Output of a DFT surrogate for real and hypothetical materials (not simulated directly).

## Ibam Ba2ZnAs2 (010) on F-43m AlP (110)
ML-r2SCAN+rVV10 results
remark: this method failed a lab check
work of separation: 0.65 J/m2

## P4_2/mnm IrO2 (101) on Pnnm PtO2 (100)
ML-r2SCAN+rVV10 results
remark: this method failed a lab check
work of separation: 3.69 J/m2

## I4/mcm W2B(101) on Pm-3m CsPbCl3(100)
ML-r2SCAN+rVV10 results
remark: this method failed a lab check
work of separation: 1.37 J/m2

## F-43m HoNiSb(110) on P2/c GdTaO4(010)
ML-r2SCAN+rVV10 results
remark: this method failed a lab check
work of separation: 0.97 J/m2

## Pm-3m CoAl(110) on P4/nmm SrTiN2(001)
ML-r2SCAN+rVV10 results
remark: this method failed a lab check
work of separation: 0.91 J/m2

## Im-3m K (110) on Fm-3m Ni (100), fit 2
ML-r2SCAN+rVV10 results
remark: this method failed a lab check
work of separation: 1.31 J/m2

## P6_3/mmc Cr2AlC (10-10) on Fm-3m LiF (100)
ML-r2SCAN+rVV10 results
remark: this method failed a lab check
work of separation: 0.27 J/m2

## P6_3/mmc AgAlO2 (10-10) on P-4m2 AlInAs2 (001) [zincblende (100)]
ML-r2SCAN+rVV10 results
remark: this method failed a lab check
work of separation: 0.63 J/m2

## P6_3mc GaN (0001)A on P31c Si3N4 (10-10), fit 2
ML-r2SCAN+rVV10 results
remark: this method failed a lab check
work of separation: 3.54 J/m2

## P-3m1 Sb2Te (0001) on P4_2/mnm MgTa2O6 (100)
ML-r2SCAN+rVV10 results
remark: this method failed a lab check
work of separation: 0.25 J/m2

## P4/nmm CaHI (001) on Fm-3m AgCl (111)
ML-r2SCAN+rVV10 results
remark: this method failed a lab check
work of separation: 0.39 J/m2

## P6_3/mmc Pr (0001) on Pmmn Ag3Sn (100)
ML-r2SCAN+rVV10 results
remark: this method failed a lab check
work of separation: 2.25 J/m2